# Approximate values from a learned model for known or invented materials

| compound | symmetry | case | theory | remark | result |
|---|---|---|---|---|---|
| Si₂ON₂ (disilicon dinitride oxide) | R3̄m | O self-interstitial | ML-r2SCAN with HSE06 band edges | further charges may be stable | transition level above valence band (+1/0) 0.59 eV |
| W(110) on WO3(010) (monoclinic tungsten trioxide structure) | - | - | ML-r2SCAN+rVV10 | this method failed a lab check | work of separation 1.76 J/m² |